{"compound": "CuAuIn2S4 (copper gold indium sulfide)", "space_group": "Fmm2, #42", "system": "Mg_{Cu} center", "method": "ML-HSE06", "remark": "further charges may be stable", "(+/0) charge transition level above the VBM [eV]": 1.73}
{"compound": "Al(SCN)3", "space_group": "P-31m, #162", "system": "C_{i} center", "method": "ML-r2SCAN+rVV10 with HSE06 band edges", "remark": "further charges may be stable", "(+/0) charge transition level above the VBM [eV]": 1.14}
{"compound": "AgZn2GaO4 (silver zinc gallium oxide)", "space_group": "I-42m, #121", "system": "Pm_{Ag} center", "method": "ML-r2SCAN with HSE06 band edges", "remark": "further charges may be stable; 4f levels left out", "(+/0) charge transition level above the VBM [eV]": 1.62}
{"compound": "BiOCl", "space_group": "P4/nmm, #129", "system": "Sn_{Bi} center", "method": "ML-r2SCAN+rVV10 with HSE06 band edges", "remark": "further charges may be stable", "(+/0) charge transition level above the VBM [eV]": 1.91}
{"compound": "Cu2CdGeSe2S2", "space_group": "Fmm2, #42", "system": "Dy_{Cd} center", "method": "ML-HSE06", "remark": "further charges may be stable; 4f levels left out", "(+/0) charge transition level above the VBM [eV]": 1.23}
{"compound": "GeO", "space_group": "Pca21", "system": "V on Ge's site", "method": "ML-r2SCAN+rVV10 with HSE06 band edges", "remark": "further charges may be stable", "(+/0) charge transition level above the VBM [eV]": 0.58}
{"compound": "Mg2P2Se6", "space_group": "R-3", "system": "Mg on P's site", "method": "ML-DD-RSH-CAM", "remark": "further charges may be stable", "(+/0) charge transition level above the VBM [eV]": 1.16}
{"compound": "ordered Ge0.3125Si0.6875", "space_group": "Cm, #8", "system": "Sb_{Ge} center", "method": "ML-HSE06", "remark": "further charges may be stable", "(+/0) charge transition level above the VBM [eV]": 1.03}
{"compound": "CdTeP2O7", "space_group": "Imma, #74", "system": "Ho_{Cd} center", "method": "ML-DD-RSH-CAM", "remark": "further charges may be stable; 4f levels left out", "(+/0) charge transition level above the VBM [eV]": 4.19}
{"compound": "CsAg5Te3 (cesium silver telluride)", "space_group": "P4_2/mnm, #136", "system": "H_{i} center", "method": "ML-DD-RSH-CAM", "remark": "further charges may be stable", "(+/0) charge transition level above the VBM [eV]": 0.60}
{"compound": "ordered CuIn0.5Al0.5S2", "space_group": "I-42m, #121", "system": "Sn_{In} center", "method": "ML-HSE06", "remark": "further charges may be stable", "(+/0) charge transition level above the VBM [eV]": 1.09}
{"compound": "Au3NbTe4 (gold niobium telluride)", "space_group": "P-43m, #215", "system": "I_{Te} center", "method": "ML-HSE06", "remark": "further charges may be stable", "(+/0) charge transition level above the VBM [eV]": 0.89}
{"compound": "Cd7ZnTe8", "space_group": "F-43m", "system": "Sm on Cd's site", "method": "ML-HSE06", "remark": "further charges may be stable; 4f levels left out", "(+/0) charge transition level above the VBM [eV]": 1.62}
{"compound": "CsTa3O6(SeO3)2", "space_group": "P-3m1, #164", "system": "W_{Ta} center", "method": "ML-DD-RSH-CAM", "remark": "further charges may be stable", "(+/0) charge transition level above the VBM [eV]": 4.14}
{"compound": "SrNaAsO4", "space_group": "Cmcm, #63", "system": "Sr_{Na} center", "method": "ML-HSE06", "remark": "further charges may be stable", "(+/0) charge transition level above the VBM [eV]": 5.08}
{"compound": "ordered MgGeAs1.5P0.5", "space_group": "C2, #5", "system": "In_{Mg} center", "method": "ML-r2SCAN+rVV10 with HSE06 band edges", "remark": "further charges may be stable", "(+/0) charge transition level above the VBM [eV]": 1.69}